Estimates from a network trained on simulations for real and hypothetical materials (not simulated directly).

ML-DFT-HSE06 run on BeSnGeO5 (P21/m, monoclinic) finished: predicted band gap = 4.20 eV
ML-DFT-HSE06 run on PrBiSBrO4F3 (P-1, triclinic) (remark: 4f levels left out) finished: predicted band gap = 4.71 eV
ML-DD-r²SCANH with spin-orbit coupling run on Ra3Mg2Ti3O11 (Immm, orthorhombic) finished: predicted band gap = 4.21 eV
ML-DFT-HSE06 run on C11H16N2O3 (P-1, triclinic) finished: predicted band gap = 4.25 eV
ML-DFT-HSE06 run on ScSnO3F (P21/c, monoclinic) finished: predicted band gap = 4.57 eV
ML-DFT-HSE06 run on RbTlZnO3 (P21/m, monoclinic) finished: predicted band gap = 2.01 eV
ML-DFT-HSE06 run on Rb6ScS4 (P63mc, hexagonal) finished: predicted band gap = 0.00 eV
ML-DFT-HSE06 run on ErY2CuO6 (P-1, triclinic) (remark: 4f levels left out) finished: predicted band gap = 2.24 eV
ML-GW (G0W0 from r²SCAN) run on La2MgSeO6 (P21/c, monoclinic) finished: predicted band gap = 4.86 eV
ML-HSEsol run on Ba2HgO2Cl2 (C2/m) finished: predicted band gap = 4.88 eV
ML-DFT-HSE06 run on BaLu2O4 (Cmcm, orthorhombic) finished: predicted band gap = 4.27 eV
ML-HSE06+D3 run on CsAcSiSe4 (P1, triclinic) finished: predicted band gap = 3.32 eV
ML-DD-r²SCANH with spin-orbit coupling run on Al(NO3)2F (Fdd2, orthorhombic) finished: predicted band gap = 9.03 eV
ML-DFT-HSE06 run on RbUO3I (P21/m, monoclinic) finished: predicted band gap = 2.54 eV
ML-DFT-HSE06 run on CsKMg2Bi2 (R3, rhombohedral) finished: predicted band gap = 0.83 eV
ML-DFT-HSE06 run on Sn8Ge7MoF48 (Fmmm, orthorhombic) finished: predicted band gap = 2.26 eV
ML-DFT-HSE06 run on TlBe2MoF8 (R-3) finished: predicted band gap = 4.67 eV
ML-GW (G0W0 from r²SCAN) run on CaSnAs2 (I-42d, tetragonal) finished: predicted band gap = 1.55 eV
ML-HSE06+D3 run on ScSiSe (P-3m1) finished: predicted band gap = 0.08 eV
ML-DFT-HSE06 run on Fe3AgSbRu4 (P-6m2, hexagonal) finished: predicted band gap = 0.00 eV
ML-DFT-HSE06 run on Ba2InSbS5 (Cmc21) finished: predicted band gap = 1.90 eV
ML-HSE06+D3 run on Cu2Mn3GaO8 (P43212, tetragonal) finished: predicted band gap = 1.37 eV
ML-DFT-HSE06 run on FrPtTeO6 (P312, trigonal) finished: predicted band gap = 1.14 eV
ML-DFT-HSE06 run on Dy3V2Cr3Te9Se2 (Pnma, orthorhombic) (remark: 4f levels left out) finished: predicted band gap = 0.36 eV
ML-DD-RSH-CAM with spin-orbit coupling run on C10H10S8 (P-1, triclinic) finished: predicted band gap = 3.44 eV
ML-DFT-HSE06 run on AgBiO2 (Fd-3m, cubic) finished: predicted band gap = 2.57 eV
ML-DFT-HSE06 run on Na9CaBi2W6O30 (C2/c) finished: predicted band gap = 0.68 eV
ML-DFT-HSE06 run on FeIrSe4 (P21/c, monoclinic) finished: predicted band gap = 0.00 eV
ML-DFT-HSE06 run on Al3Ag3Ge2As6Se22 (C2, monoclinic) finished: predicted band gap = 1.61 eV
ML-DFT-HSE06 run on RbAuTiSe3 (Cmcm) finished: predicted band gap = 0.70 eV
ML-HSE06+D3 run on Ag3RuS8 (P21/c, monoclinic) finished: predicted band gap = 0.03 eV
ML-GW (G0W0 from r²SCAN) run on LiScBSbS4 (P-6c2) finished: predicted band gap = 1.84 eV